Surrogate-model predictions

| formula | symmetry | system | method | migration barrier [eV] |
|---|---|---|---|---|
| ZrO2 | P2_1/c | Fe diffusing interstitially, monoclinic, +2 charge state | ML-HSE06 | 3.2 |